Machine-learning estimates, not calculations

According to estimated r2SCAN+rVV10, Pm-3m LaZn(110) on P63/m Nb3S4(10-10) has a work of separation of 1.83 J/m².
At the estimated r2SCAN+rVV10 level, P6/mmm SrAg5(0001) on I-42d AgGaS2(103) (remark: this method failed a lab check: work of separation) shows a work of separation of 1.45 J/m².
According to estimated r2SCAN+rVV10, RbErS$_2$(10$\bar{1}$1)/K$_2$O(111) has a work of separation of 0.46 J/m².
At the estimated r2SCAN+rVV10 level, P-62m CaAgAs(0001) on P-3m1 CaZn2P2(0001) shows a work of separation of 0.76 J/m².
At the estimated r2SCAN+rVV10 level, Pd$_2$B(101)/NiS(11$\bar{2}$0) shows a work of separation of 1.62 J/m².
At the estimated r2SCAN+rVV10 level, I4/mmm NbPd3(101) on R-3m NaTlO2(10-14) (remark: this method failed a lab check: work of separation) shows a work of separation of 3.92 J/m².
According to estimated r2SCAN+rVV10, P63/mmc K3As(0001) on Pm-3m BaSnO3(100) has a work of separation of 1.39 J/m².
According to estimated r2SCAN+rVV10, the IrSi(011) (MnP structure)/Ni(111) interface (remark: this method has passed no lab check, and failed one on pairs that react) has a work of separation of 3.75 J/m².
At the estimated r2SCAN+rVV10 level, GaAsO$_4$(0001)/Ba$_3$As$_2$O$_8$(0001) shows a work of separation of 1.21 J/m².
According to estimated r2SCAN+rVV10, Pm-3m HoRh(110) on Pa-3 PdSb2(110) has a work of separation of 2.46 J/m².
At the estimated r2SCAN+rVV10 level, P-62m TaN(10-10) on I-42m Cu2ZnSiTe4(103) (remark: this method failed a lab check: work of separation) shows a work of separation of 2.19 J/m².
According to estimated r2SCAN+rVV10, Ni$_3$Sn$_4$(20$\bar{1}$)/α-W(100) has a work of separation of 3.95 J/m².
At the estimated r2SCAN+rVV10 level, Pnma ZrPtGe(100) on P42/mmc PtS(110) (remark: this method failed a lab check: work of separation) shows a work of separation of 3.91 J/m².
According to estimated r2SCAN+rVV10, Gd$_2$BiO$_2$(001)/PtCoO$_2$(01$\bar{1}$2) has a work of separation of 3.42 J/m².
At the estimated r2SCAN+rVV10 level, TaMoN(001)/AgInTe$_2$(110) (remark: this method failed a lab check: work of separation) shows a work of separation of 0.95 J/m².
According to estimated r2SCAN+rVV10, Cr$_3$C$_2$(101)/FeCo(110) has a work of separation of 4.71 J/m².